Q: What does ML-r2SCAN+rVV10 give for amorphous 49.5HfO$_{2}$·45.3WO$_{3}$·5.3Ta$_{2}$O$_{5}$ (remark: a learned potential made the glass)?
A: The energy of formation ΔE$_{f}$ is -2.90 eV atom⁻¹.